According to ML-r²SCAN, Ru2Ge (116) (I4/mmm) has a workfunction of 4.74 eV.
According to ML-r²SCAN, Hf5Mg8Zr35Ga3Pb21 (100) (P2_1/m) has a workfunction of 3.91 eV.
According to ML-PBEsol, Au3Ga2 (01-12) (R-3m) has a workfunction of 4.62 eV.
According to ML-r²SCAN, the (103) surface of MgNiAu (Imma) has a workfunction of 4.22 eV.
At the ML-PBEsol level, Zr12Ta3VC2N6 (1-21) (P1) shows a workfunction of 3.49 eV.
According to ML-r²SCAN, the (100) surface of SrFeTe3 (I4/mmm) has a workfunction of 4.68 eV.
At the ML-r²SCAN level, SrCu4Ge2 (021) (Cmmm) shows a workfunction of 3.70 eV.
At the ML-r²SCAN level, La3YMg6Ti2In9 (210) (F-43m) shows a workfunction of 3.61 eV.